Surrogate-model predictions for real and hypothetical materials:

Q: What does ML-r²SCAN with HSE06's shift give for amorphous Si70B17Al13 oxide (remark: a learned potential made the glass; this method failed a lab check)?
A: The estimated Tauc band gap is 7.50 eV.

Task: estimate the ML-r²SCAN+rVV10 result for TcC6H2O4Nb2·2H2O (P-1) (remark: without LO-TO splitting).
Answer: top zone-centre optical mode 3090 cm⁻¹